Machine-learning estimates, not calculations

theta-Al2O3 (C2/m), Sr on Al's site next to Y on Al's site; ML-predicted HSE06; binding energy (positive if they attract) (Sr_Al(+1) + Y_Al(+1) → Sr_Al–Y_Al(+2)): 0.14 eV
2H-Se2W, pair made of silicon at the selenium position and molybdenum at the tungsten position; ML-HSE06; binding energy (positive if they attract) (between neutral defects): 0 eV
Cu2O (Pn-3m), Y on Cu's site next to interstitial N; ML-estimated HSE06; binding energy (positive if they attract) (Y_Cu(+2) + N_i(-1) → Y_Cu–N_i(+1)): 1.88 eV
BN (F-43m), C on B's site next to F on N's site; estimated HSE06; binding energy (positive if they attract) (between neutral defects): 2.67 eV
hexagonal La2O3 (P-3m1), Cu on La's site next to interstitial F; ML-HSE06; binding energy (positive if they attract) (Cu_La(-1) + F_i(-1) → Cu_La–F_i(-2)): 0.43 eV
4H-SiC (P63mc), Ti on Si's site next to interstitial Fe; surrogate HSE06; binding energy (positive if they attract) (Ti_Si(-1) + Fe_i(0) → Ti_Si–Fe_i(-1)): 0.79 eV
diamond cubic Si (Fd-3m), Mg on Si's site next to a vacancy of Si; ML-predicted HSE06; binding energy (positive if they attract) (Mg_Si(-2) + v_Si(0) → Mg_Si–v_Si(-2)): 2.14 eV
β-Ga2O3 (C2/m), pair made of potassium in an interstitial position and indium at the gallium position; ML-HSE06; binding energy (positive if they attract) (between neutral defects): 0.06 eV
zinc-blende GaP, pair made of niobium at the gallium position and cadmium at the gallium position; ML-HSE06; binding energy (positive if they attract) (Fermi level at the conduction band's bottom): -0.04 eV
ordered Hf0.5Zr0.5O2 (Pc), pair made of nitrogen in an interstitial position and barium at the zirconium position, ordered alloy; surrogate HSE06; binding energy (positive if they attract) (between neutral defects): 2.7 eV
β-Si3N4 (P63/m), P on Si's site next to Se on N's site; ML-HSE06; binding energy (positive if they attract) (P_Si(-1) + Se_N(-1) → P_Si–Se_N(-2)): 2.44 eV
GaInO4Zn (P2/m), pair made of yttrium at the indium position and tungsten at the gallium position, ordered alloy; ML-estimated HSE06; binding energy (positive if they attract) (between neutral defects): 0.07 eV
alpha-quartz GeO2 (P3_121), pair made of magnesium at the germanium position and lanthanum at the germanium position; ML-HSE06; binding energy (positive if they attract) (La_Ge(-1) + Mg_Ge(-2) → La_Ge–Mg_Ge(-3)): -1.13 eV
wurtzite BeO, pair made of tellurium at the oxygen position and indium at the beryllium position; ML-HSE06; binding energy (positive if they attract) (In_Be(-1) + Te_O(0) → In_Be–Te_O(-1)): 1.48 eV
MgO (Fm-3m), pair made of lithium in an interstitial position and phosphorus at the magnesium position; ML-predicted HSE06; binding energy (positive if they attract) (P_Mg(-2) + Li_i(+1) → P_Mg–Li_i(-1)): 1.83 eV
monoclinic O2Zr (P2_1/c), pair made of zinc at the zirconium position and tantalum at the zirconium position; estimated HSE06; binding energy (positive if they attract) (Ta_Zr(+1) + Zn_Zr(+1) → Ta_Zr–Zn_Zr(+2)): 0.03 eV
sphalerite (SZn), pair made of beryllium at the zinc position and boron at the zinc position; estimated HSE06; binding energy (positive if they attract) (B_Zn(+1) + Be_Zn(0) → B_Zn–Be_Zn(+1)): 0.07 eV
wurtzite GaN (P63mc), Mg on Ga's site next to interstitial vanadium (V, which isn't a vacancy); surrogate HSE06; binding energy (positive if they attract) (Mg_Ga(-1) + vanadium_i(+2) → Mg_Ga–vanadium_i(+1)): 1.36 eV
wurtzite AlN (P63mc), B on Al's site next to O on N's site; ML-predicted HSE06; binding energy (positive if they attract) (between neutral defects): 0.9 eV
bixbyite In2O3 (Ia-3), pair made of hydrogen in an interstitial position and sulfur at the oxygen position; estimated HSE06; binding energy (positive if they attract) (S_O(+2) + H_i(+1) → S_O–H_i(+3)): -0.45 eV
HfO2 (Pca2_1), pair made of manganese in an interstitial position and magnesium at the hafnium position; ML-estimated HSE06; binding energy (positive if they attract) (Mg_Hf(-2) + Mn_i(+3) → Mg_Hf–Mn_i(+1)): 2.21 eV
zinc-blende AsGa (F-43m), pair made of yttrium at the gallium position and titanium at the gallium position; surrogate HSE06; binding energy (positive if they attract) (between neutral defects): 0.06 eV
2H-S2W, pair made of nitrogen in an interstitial position and tin at the tungsten position; estimated HSE06; binding energy (positive if they attract) (Fermi level at the conduction band's bottom): -0.39 eV
rhombohedral AlLaO3, pair made of phosphorus at the oxygen position and phosphorus at the lanthanum position; ML-predicted HSE06; binding energy (positive if they attract) (P_La(-2) + P_O(-1) → P_La–P_O(-3)): 1.24 eV
zircon-type O4SiZr, pair made of magnesium at the zirconium position and arsenic at the zirconium position; ML-predicted HSE06; binding energy (positive if they attract) (between neutral defects): 3.52 eV
2H-MoS2 (P6_3/mmc), pair made of yttrium at the molybdenum position and tin at the molybdenum position; estimated HSE06; binding energy (positive if they attract) (Fermi level at mid-gap): -0.17 eV
α-quartz O2Si (P3_221), pair made of scandium at the silicon position and lutetium at the silicon position; ML-HSE06; binding energy (positive if they attract) (between neutral defects): 1.1 eV
sinoite (N2OSi2), pair made of phosphorus at the nitrogen position and carbon at the nitrogen position; ML-HSE06; binding energy (positive if they attract) (between neutral defects): 0.25 eV
CuAu-I ordered InGaAs2 (P-4m2), vacancy of Ga next to interstitial Na, an ordered alloy; ML-estimated HSE06; binding energy (positive if they attract) (Fermi level at the valence band's top): 0.62 eV
wurtzite OZn, pair made of interstitial zinc and indium at the zinc position; ML-predicted HSE06; binding energy (positive if they attract) (In_Zn(+1) + Zn_i(+2) → In_Zn–Zn_i(+3)): -1.12 eV
C (Fd-3m), pair made of oxygen in an interstitial position and substitutional boron; estimated HSE06; binding energy (positive if they attract) (between neutral defects): 1.43 eV
diamond-cubic Ge, pair made of sodium in an interstitial position and substitutional bismuth; estimated HSE06; binding energy (positive if they attract) (Fermi level at mid-gap): -0.26 eV